AlTaO4(010) [Pbcn] covered by Ni2Si(001) [Pnma] / ML-r2SCAN+rVV10 with HSE06 band edges (remark: this method failed a lab check) / Ec − EF at the interface: 0.91 eV
Ba2Ir3O8 (space group P21/m) / ML-r2SCAN / predicted band gap: 0.00 eV
Al2CoCu2RuSi2 (space group P-62m) / ML-r2SCAN / G-modulus: 80 GPa
UCo4Al8 (space group I4/mmm), (100) surface / an ML model of the study of adsorption in HSE06 (starting from r2SCAN+rVV10's structures) / ΔE_S* (HSE06): -2.49 eV
Ba4CaO5 (space group I4/m), (310) surface, from the bulk band edges / ML-r2SCAN / VBM depth below vacuum: 3.24 eV
a-Ge41Ga20Si4Te35 / ML-r2SCAN+D3 (remark: a learned potential made the glass) / ΔEf: -0.08 eV/atom
Ag2O(100) [Pn-3m] covered by TaTe2(20-1) [C2/m] / ML-r2SCAN+rVV10 with HSE06 band edges (remark: this method failed a lab check) / Ec − EF at the interface: 0.37 eV
MgAl2SiN4 (space group I-42m), C on N's site / ML-r2SCAN with HSE06 band edges (remark: further charges may be stable) / (0/−1) level relative to the valence band maximum: 2.48 eV
RhGa/CdTe(001) Schottky junction / ML-r2SCAN / interface energy E_int: 0.91 J m-2
O8SnZr3 (space group Pca21), (010) slab / ML-r2SCAN / specific surface energy: 1.44 J m-2
Co19Ge9Si3 (space group C2) / ML-r2SCAN / G-modulus: 83 GPa
Ge2Mg4O16ThTi3 (space group Cm), (201) slab, from the bulk band edges / ML-HSE06 / VBM depth below vacuum: 8.15 eV
Ir(001) on top of BaO(110) / ML-r2SCAN+rVV10 with HSE06 band edges / Ec − EF at the interface: 1.04 eV
AgBi2InSe5 (space group Cmc21) / ML-r2SCAN / CBM effective mass: 0.33 m_0
(Lu,Yb)Ox-inserted amorphous SiO2/HfO2 (inserted cations: 50% Lu, 50% Yb) / ML-r2SCAN (remark: a learned potential made the glass; this method failed a lab check; the HfO2 is largely crystalline) / gate threshold voltage shift: -0.262 V
Rh22CoC6 (space group Fm-3m) / ML-r2SCAN / predicted band gap: 0.00 eV
ordered Sr0.25Ca0.75PaCl6 (space group C2/m) / ML-r2SCAN / ε_elec from r2SCAN: 3.10
crystalline MoW gate on ZrO2 / ML-r2SCAN (remark: a learned potential made the glass) / ideal work of separation with unrelaxed surfaces: 2.82 J m-2
Mn3NiV4 (space group Pmmm), (112) slab / ML-r2SCAN / workfunction: 4.50 eV
Pm-3m PbTiO3(100) on I-4 Cu2NiSnS4(001), fit 2 / ML-r2SCAN+rVV10 (remark: this method failed a lab check) / work of separation W_sep: 1.17 J m-2
O4SiZn2 (space group Fddd), point defect Mg_i / an ML model of the study of a defect (r2SCAN, against HSE06's band edges) (remark: further charges may be stable) / defect formation energy at mid-gap under the most favorable growth conditions: 0.81 eV
AuLa5S4 (space group I4/mmm), (001) slab / ML-RPBE / carbon adsorption energy calculated with the RPBE functional: 3.29 eV
PtSc (space group Pm-3m) / ML-r2SCAN+rVV10 / G-modulus: 45.0 GPa
O12SnTiZr4 (space group P21) / ML-r2SCAN (remark: without LO-TO splitting) / maximum zone-center phonon frequency (no LO-TO splitting): 775 cm⁻¹
C5H11KO8F (space group P21) / ML-r2SCAN+rVV10 / formation energy from the elements: -1.00 eV/atom
YAlO3(110) [Pnma] covered by HfRu(111) [Pm-3m], coincidence cell 2 / ML-r2SCAN+rVV10 with HSE06 band edges (remark: this method failed a lab check) / Ec − EF at the interface: 2.90 eV
amorphous Ga26Sb34Se40 / ML-r2SCAN with HSE06's shift (remark: a learned potential made the glass; this method failed a lab check) / predicted band gap energy by the Tauc method: 0.73 eV
amorphous 71HfO2-17.4Bi2O3-11.6Nb2O5 (mol%) / ML-r2SCAN+rVV10 (remark: a learned potential made the glass) / ρ: 8.29 g/cm³
CaSbSe4Y (space group P2/m) / ML-r2SCAN+rVV10 / G-modulus: 26.8 GPa
MoOS (space group P-3m1), N on S's site, in the growth that favours it most / ML-r2SCAN+rVV10 with HSE06 band edges (remark: further charges may be stable) / E_form (EF at midgap): 1.48 eV
Sn(100) on top of quartz-type GeO2(0001) / ML-r2SCAN+rVV10 (remark: this method failed a lab check) / work of separation W_sep: 0.31 J m-2
MgB2 on Si(111) / ML-r2SCAN with HSE06 band edges (remark: this method failed a lab check) / Ec − EF at the interface: 0.50 eV